melt-quenched amorphous Si0.69Y0.31O1.632N0.142 by ML-r²SCAN+rVV10 (remark: a learned potential made the glass) -> ΔE_form -3.08 eV/atom